Surrogate-model predictions (not simulated directly)

[ML-r2SCAN] PPt4Sn2Y4 (Pnma): modulus of rigidity (G) = 48.2 GPa
[ML-r2SCAN] Sr2Sc2Te5 (C2): modulus of rigidity (G) = 21.2 GPa
[ML-r²SCAN+rVV10 with HSE06 band edges] ordered Ga0.75Al0.25Sb (P-43m), C_Sb (remark: further charges may be stable): (0/-1) thermodynamic transition level above the valence band edge = 0.02 eV
[ML-r2SCAN] RuNi3Pt2 intermetallic (P2/m): heat of formation = -0.01 eV/atom
[an ML model of a dielectric-dependent hybrid with spin–orbit coupling] β-Al1.25In0.25Ga0.5O3/β-Al1.25In0.5Ga0.25O3 on a (−201) β-Al1.25In0.5Ga0.25O3 substrate (remark: this method failed a lab check): conduction band discontinuity ΔE_c (positive if higher in the second layer) = -0.08 eV
[ML-r²SCAN+rVV10 with HSE06 band edges] Bi3Se4(0001) (R-3m) contact on Li3OBr(100) (Pm-3m) (remark: this method failed a lab check): Φ_Bn = 4.05 eV
[ML-r²SCAN+rVV10 with HSE06 band edges] CsRbMgPb intermetallic (P2_1/m), La_Cs (remark: further charges may be stable): (+1/0) thermodynamic transition level above the valence band edge = 0.40 eV
[ML-r²SCAN+rVV10 with HSE06 band edges] LaGa2(0001) (P6/mmm) contact on KCuO2(010) (Cmcm) (remark: this method failed a lab check): Φ_Bn = 0.34 eV
[ML-r²SCAN+rVV10] antimony (Sb) (R-3m), dilute limit of Ge doping: solution energy relative to the elemental solute = 0.27 eV
[ML-r2SCAN] Sc4Ru7Ge6 (scandium ruthenium germanide) (Im-3m), one germanium and one ruthenium atom with their lattice sites swapped, charge: 0: formation energy of a pair of neighbouring anti-site defects = 1.27 eV
[ML-r²SCAN+rVV10] PdSO3 (P21/m): average LTC at 300 K excluding isotope scattering, from r2SCAN Boltzmann transport calculations = 6.7 W/m·K
[ML-r²SCAN+rVV10] monolayer Bi2Se3 on Mg(10-10): work of adhesion W_adh for rigid separation = 1.86 J m⁻²